Estimated by a model fitted to DFT

{"formula": "LiTaO3", "sg": "R3c", "case": "Ru in interstitial configuration with charge +2, rhombohedral", "xc": "ML-estimated r2SCAN", "diffusion barrier [eV]": 2.36}
{"formula": "C", "sg": "Fd-3m", "case": "diffusing O interstitials [+2], diamond-cubic", "xc": "ML-estimated HSE06", "migration enthalpy [eV]": 3.27}
{"formula": "ZnS", "sg": "F-43m", "case": "Si migration by the interstitial mechanism, zinc-blende, charge -2", "xc": "ML-r2SCAN", "energy barrier for diffusion (excluding formation) [eV]": 0.91}
{"formula": "HfO2", "sg": "P21/c", "case": "interstitially diffusing In carrying total charge +3, monoclinic", "xc": "estimated HSE06", "migration energy [eV]": 2.39}
{"formula": "ZnO", "sg": "P63mc", "case": "S migration by the interstitial mechanism, wurtzite, charge +4", "xc": "ML-estimated r2SCAN", "activation energy for migration [eV]": 1.55}
{"formula": "θ-Al2O3", "case": "+1 state of N interstitial", "xc": "ML-HSE06", "kinetic barrier to long-range diffusion [eV]": 1.8}
{"formula": "BAs", "sg": "F-43m", "case": "vanadium migration by the interstitial mechanism, zinc-blende, charge +1", "xc": "ML-predicted DFT (r2SCAN)", "migration barrier [eV]": 1.71}
{"formula": "silicon", "case": "Cd(Si) diffusing via V(Si) in the +2 charge state", "xc": "ML-HSE06", "migration barrier [eV]": 1.52}
{"formula": "SiC", "sg": "P63mc", "case": "H on the Si site paired with a Si vacancy in the -1 charge state, 4H", "xc": "surrogate HSE06", "migration enthalpy [eV]": 4.69}
{"formula": "fluorite-type NiSi2", "case": "Mg_Si + V_Si complex", "xc": "surrogate r2SCAN", "energy barrier for diffusion (excluding formation) [eV]": 1.98}
{"formula": "TaC", "case": "Ga_C + V_C complex, rock-salt", "xc": "ML-predicted r2SCAN", "migration barrier [eV]": 4.12}
{"formula": "zinc-blende ZnTe", "case": "mobile interstitial Bi, q = +3", "xc": "surrogate r2SCAN", "activation energy for migration [eV]": 1.38}
{"formula": "AlAs", "case": "F_As bound to a nearest-neighbour As vacancy carrying total charge -1, zinc-blende", "xc": "ML-predicted r2SCAN", "energy barrier for diffusion (excluding formation) [eV]": 2.51}
{"formula": "BeO", "case": "-1 state of interstitially diffusing Au, wurtzite", "xc": "ML-estimated r2SCAN", "kinetic barrier to long-range diffusion [eV]": 0.88}
{"formula": "cubic BN", "case": "mobile interstitial Al with charge -1", "xc": "estimated r2SCAN", "activation energy for migration [eV]": 2.25}
{"formula": "ZrO2", "case": "S on O moving with a neighbouring V_O carrying total charge -2, monoclinic", "xc": "surrogate HSE06", "migration enthalpy [eV]": 3.17}